Surrogate-model predictions

formula & functional & remark & work of separation [J/m²] \\
\hline
cubic SrTiO3(100)/rhombohedral LaAlO3(01-12) interface & ML-estimated r²SCAN+rVV10 & - & 2.22 \\
Cmcm SrSn(111) on P63/mmc Co(10-10) & ML-estimated r²SCAN+rVV10 & - & 2.19 \\
NiAs-type RhTe(10-11)/hexagonal LaGa2(0001) interface & ML-estimated r²SCAN+rVV10 & - & 2.9 \\
cubic YSe(100)/orthorhombic Nb2B3(010) interface & ML-estimated r²SCAN+rVV10 & - & 1.85 \\
cubic FeNi3(100)/cubic CaO(100) interface & ML-estimated r²SCAN+rVV10 & this method failed a lab check: work of separation & 1.28 \\
I4/mmm In(101) on R-3c FeBO3(10-14) & ML-estimated r²SCAN+rVV10 & this method failed a lab check: work of separation & 0.78 \\
Pm-3m AuZn(111) on Imm2 Cu2SnTe3(101) & ML-estimated r²SCAN+rVV10 & - & 1.34 \\
monoclinic Ta2O5(110)/SiO2(001) [P41212] interface & ML-estimated r²SCAN+rVV10 & - & 2.04 \\
bcc V(100)/tetragonal Hf2Si(211) interface & ML-estimated r²SCAN+rVV10 & - & 4.01 \\
rhombohedral As(0001)/tetragonal Pt3Ge(101) interface & ML-estimated r²SCAN+rVV10 & - & 1.45 \\
Sr(001) on NbSi2(0001) (C40 structure) & ML-estimated r²SCAN+rVV10 & this method has passed no lab check, and failed one on pairs that react & 1.76 \\
R-3 La4Ti3O12(10-14) on P21/m ZrSe3(001) & ML-estimated r²SCAN+rVV10 & - & 0.37 \\
Pb(001) on Si2N2O(010) (sinoite structure) & ML-estimated r²SCAN+rVV10 & this method failed its lab check & 0.8 \\
orthorhombic GdAlO3(001)/cubic Rb3AuO(110) interface & ML-estimated r²SCAN+rVV10 & - & 0.56 \\
hexagonal NbN(10-10)/orthorhombic In4Se3(010) interface & ML-estimated r²SCAN+rVV10 & this method failed a lab check: work of separation & 0.4 \\
L21 Co2FeAl(110)/tetragonal CuGaSe2(103) interface & ML-estimated r²SCAN+rVV10 & this method failed a lab check: work of separation & 1.83 \\